Surrogate-model predictions

| compound | space group | system | functional | remark | result |
|---|---|---|---|---|---|
| C | Fd-3m | first-neighbour pair formed by Be on the C sublattice and interstitial Na | estimated HSE06 | shallow levels aren't counted | +1/0 level relative to the VBM 0.56 eV |
| rhombohedral LaAlO3 | - | Sr-on-La substitution in the first coordination shell of Mo occupying one Al site | estimated HSE06 | - | binding energy of the complex formed via Mo_Al(+2) + Sr_La(-1) → Mo_Al–Sr_La(+1) 0.37 eV |
| HfO2 | Pca21 | As on O's site next to interstitial Li | ML-predicted HSE06 | - | binding energy (positive if they attract) (As_O(+5) + Li_i(+1) → As_O–Li_i(+6)) -0.4 eV |
| bulk 2H-MoS2 | - | Cu on Mo's site next to Sn on Mo's site | ML-predicted HSE06 | - | complex binding energy for total charge -2 0.21 eV |
| rutile SnO2 | - | Ni at an interstitial site in the first coordination shell of one Y atom in place of a host Sn atom | ML-HSE06 | - | binding energy (Fermi level at mid-gap) 1.35 eV |
| cubic CaF2 | - | one N atom in place of a host F atom and a single N atom replacing F side by side | estimated HSE06 | - | reaction energy gain for N_F(0) + N_F(+1) → N_F–N_F(+1) 3.76 eV |
| α-quartz SiO2 | P3221 | hydrogen atom at an interstitial site beside potassium at a silicon site | ML-predicted HSE06 | - | pair binding energy for a Fermi level at the valence band's top 1 eV |
| α-Al2O3 | R-3c | In_Al-Na_i pair | surrogate HSE06 | shallow levels aren't counted | +1/-1 level, VBM-referenced 6.88 eV |
| zircon, ZrSiO4 | - | N_O-K_i complex | surrogate HSE06 | - | binding energy (positive if they attract) (N_O(-1) + K_i(-1) → N_O–K_i(-2)) 0.02 eV |
| wurtzite BeO | - | first-neighbour pair formed by Zn on the Be sublattice and one N atom in place of a host O atom | ML-predicted HSE06 | - | binding energy (positive if they attract) (N_O(+1) + Zn_Be(+1) → N_O–Zn_Be(+2)) 0.17 eV |
| hexagonal La2O3 | P-3m1 | N_O-S_O pair | ML-predicted HSE06 | - | complex binding energy for total charge +5 1.26 eV |
| Si-I | - | complex of one Si atom in an interstitial position and N occupying one Si site at nearest-neighbour separation | estimated HSE06 | - | binding energy associated with N_Si(0) + Si_i(+1) → N_Si–Si_i(+1) 3.59 eV |
| MgO | Fm-3m | 1NN complex of an extra Fe atom between lattice sites with the O vacancy | ML-predicted HSE06 | shallow levels aren't counted | transition level above valence band (+1/0) 5.01 eV |
| monoclinic ZrO2 | - | Zn on the Zr site next to an O atom at an interstitial site | ML-estimated HSE06 | - | pair binding energy (Zn_Zr(0) + O_i(+1) → Zn_Zr–O_i(+1)) 1.42 eV |
| 4H-SiC | - | C-site Zr with an adjacent C vacancy with charge 0 | surrogate HSE06 | - | migration barrier 4.58 eV |
| bixbyite In2O3 | Ia-3 | I-on-O substitution in the first coordination shell of Ga substituting for In | estimated HSE06 | - | energy gain upon Ga_In(+1) + I_O(+3) + h⁺ → Ga_In–I_O(+5) 0.63 eV |
| zinc-blende ZnS | F-43m | P substituting for Zn beside As in place of one S atom | surrogate HSE06 | - | fixed-charge binding energy for As_S(0) + P_Zn(+1) → As_S–P_Zn(+1) 0.8 eV |
| rutile GeO2 | - | In_Ge-Y_Ge pair | ML-predicted HSE06 | - | binding energy with pair and constituents neutral 0.63 eV |
| β-Si3N4 | - | Ba_Si-Ge_Si complex | ML-estimated HSE06 | - | binding energy (positive if they attract) (Ba_Si(+2) + Ge_Si(0) → Ba_Si–Ge_Si(+2)) 0.21 eV |
| germanium | - | N on Ge's site next to interstitial Mn | surrogate HSE06 | - | binding energy at E_F = mid-gap 1.83 eV |
| HfZrO4 | Pc | complex of a zinc atom occupying a zirconium site and a copper interstitial, an ordered alloy | ML-predicted HSE06 | - | binding energy of the neutral pair 6.68 eV |
| InGaAs2 | - | W atom at an interstitial site [+2], ordered zinc-blende | ML-estimated r2SCAN | - | activation energy for migration 0.98 eV |
| zinc-blende ZnSe | F-43m | C on Se's site next to Ca on Zn's site | ML-HSE06 | - | pair binding energy (C_Se(+2) + Ca_Zn(0) → C_Se–Ca_Zn(+2)) 0.62 eV |
| zinc-blende InP | F-43m | Te on the P sublattice and As substituting for In on neighbouring sites | ML-estimated HSE06 | - | binding energy of the neutral pair 0.62 eV |